At the ML-DFT (r2SCAN) level, a film of PdGe on SiGe(110) shows an interface energy of 0.9 J/m². At the ML-r²SCAN with HSE06 band edges level, a film of YNi5 on InAlAs2(001) (remark: this method failed a lab check) shows an electron barrier of 0.4 eV. At the ML-DFT (r2SCAN) level, Sc6InGaTe12 (space group Cc) shows an electronic permittivity by r2SCAN of 10. At the ML-r²SCAN+rVV10 level, amorphous 43.9Ta2O5-56.1HfO2 (mol%) (remark: a learned potential made the glass) shows a density of 8.3 g/cm³. At the ML-r²SCAN+rVV10 level, LuAlTeO6 (space group P-31c) shows an energy of formation of -2.6 eV per atom. At the ML-r²SCAN+rVV10 level, the cubic Laves phase YRh2(100)/orthorhombic ZrGe2(010) interface (remark: this method failed a lab check) shows a work of separation of 3.8 J/m². At the ML-r²SCAN+rVV10 level, the (113) MgS surface (space group P4/mmm, tetragonal) shows a surface energy of 0.4 J/m². According to ML-r²SCAN+rVV10, the (100) surface of CaHg2O3 (space group C2/c) (from the bulk band edges) has an ionization potential of 5.7 eV. At the ML-DFT (r2SCAN) level, the C_H + H_C antisite pair in C11H16Ag4I4N4 (space group P2/c, monoclinic) (charge: 0) shows an energy to exchange two nearby atoms of 1.4 eV. At the ML-r²SCAN+rVV10 level, KTeI3 (space group P21/c, monoclinic) shows a bulk modulus of 11 GPa. According to ML-r²SCAN+U, Ge4O4(VO4)5 (space group Cc) has a mean electron mass of 18 electron masses. At the ML-hybrid DFT (HSE06) level, Ag3LaOs2Si2O12 (space group C2, monoclinic) shows a predicted band gap of 1.7 eV. According to ML-hybrid DFT (HSE06), the (001) Ba2GeP2 surface (space group P21/c, monoclinic) (from the bulk band edges) has an ionization potential of 3.2 eV. At the ML-RPBE level, the (111) YCoC2 surface (space group P4/nmm, tetragonal) shows an adsorption energy of O by RPBE of -1.0 eV. According to ML-DFT (r2SCAN), a-SiO2/a-HfO2 (V oxide layer, 3.6×10¹⁴ cations cm⁻²) (remark: a learned potential made the glass; this method failed a lab check; the HfO2 is largely crystalline) has a threshold shift of -0.23 V. According to ML-RPBE, the (001) Mg4Nb6Mo6Ge2C9 surface (space group C2/m, monoclinic) has an adsorption energy of N by RPBE of 0.2 eV.